Estimated by a model fitted to DFT

Li2CeP2(0001) on cubic BN(110) / ML-r2SCAN+rVV10 / work of separation W_sep: 0.9 J m-2
Fe3O4(100) on ZrSi2(010) / ML-r2SCAN+rVV10 / work of separation W_sep: 2.5 J m-2
InBi(001) on Fe3Al2Si4(010) / ML-r2SCAN+rVV10 / work of separation W_sep: 1.5 J m-2
I41/amd Sn(100) on Immm Li2PdO2(011) / ML-r2SCAN+rVV10 (remark: this method failed a lab check: work of separation) / work of separation W_sep: 0.6 J m-2
InSe(0001) (P6_3/mmc) on cubic CdS(111)B / ML-r2SCAN+rVV10 / work of separation W_sep: 0.4 J m-2
Hf3Te2(001) on Ti3InN(100) / ML-r2SCAN+rVV10 / work of separation W_sep: 1.1 J m-2
CuAu(101)/Sn-terminated SrSnO3(010) (orthorhombic perovskite type) / ML-r2SCAN+rVV10 (remark: this method failed a lab check: a work of adhesion's change between two substrates) / work of separation W_sep: 1.3 J m-2
InGaN2(010) [wurtzite (10-10)] on Ca4Bi2O(001) / ML-r2SCAN+rVV10 / work of separation W_sep: 1.1 J m-2
Pt3Si(110) on MgV2O6(001) / ML-r2SCAN+rVV10 (remark: this method failed a lab check: work of separation) / work of separation W_sep: 0.9 J m-2
ThN(111) on YPt3(111) / ML-r2SCAN+rVV10 / work of separation W_sep: 4 J m-2
AlGaAs2(001) [zincblende (100)] on MgAl2O4(100) / ML-r2SCAN+rVV10 / work of separation W_sep: 1.4 J m-2
Mg2Si(110) on KLaO2(0001) / ML-r2SCAN+rVV10 / work of separation W_sep: 0.3 J m-2